Note: every value here is a machine-learned estimate of the named method's result; none was calculated or measured. Some random noise has been added.

Property: stepwise interstitial binding energy; system: the complex formed when the H_i defect joins the Mg4V complex in diamond cubic Si (#227) (remark: all defects neutral); surrogate HSE06 value: 3.00 eV.
Density functional theory with surrogate HSE06 puts the Eb (positive if bound) for neutral defects for a pair made of Cl at an interstitial site and Co at the B position in cubic boron monoarsenide (F-43m) at about 2.1 eV.
At the surrogate HSE06 level, the binding energy for neutral pair from neutral constituents (positive means attraction) for Cu on B's site next to Ga on B's site in BN (F-43m) is 0.4 eV.
Here the relaxed work of separation (impurity left on the energetically preferred surface) for the Sr(111)/TiAl-ended antiperovskite-structured Ti3AlC(001) boundary decorated with P at 5.1 atoms per nm² (remark: this method has passed no lab check, and failed one on pairs that react) is given by surrogate r2SCAN+rVV10 as 1.4 J m⁻².
When the vacancy–In complex (V(Al)–In(Al)) in 2H-AlN is treated with surrogate HSE06, the binding energy (positive if they attract) (between neutral defects) is about 0.38 eV.
When a pair made of H in an interstitial position and a Cr substitutional on Si in zinc-blende Si0.5Ge0.5 (alloy with ordered site occupancy) is treated with surrogate HSE06, the binding energy (neutral defects, energy cost of separating the pair) is 2.39 eV.
Within the surrogate HSE06 approximation, the pair binding energy (positive means attraction) for neutral pair from neutral constituents for the Nb-Ru pair (Nb_Ge–Ru_Ge) in diamond-cubic Ge (Fd-3m) takes the value 2.1 eV.
Result for diamond-cubic Ge (Fd-3m) containing interstitial F attached to the dopant-decorated vacancy Al3V, surrogate HSE06 level, sequential binding energy (energy with which the preformed neutral cluster holds one further neutral interstitial): 3.1 eV.
Note on one Si atom in place of a host Ge atom at the buried interface of a-La0.6Al0.4O1.5-covered Ge(001) (remark: an idealized interface; a learned potential made the glass): minimum segregation energy (interface minus semiconductor interior, at the most favourable site) with surrogate r²SCAN is -1.9 eV.
The pair binding energy (positive = bound) for neutral pair from neutral constituents for the complex formed by the O vacancy and interstitial B in o-HfO2 (Pca21), according to surrogate HSE06, is 0.7 eV.
The value we adopt for the surrogate r²SCAN relaxed separation work of Sn(100) on SiC(11-20) (4H type) with a sheet density of 7.5e14 P atoms per cm² between them (remark: not checked against measurements) is 0.5 J m⁻².
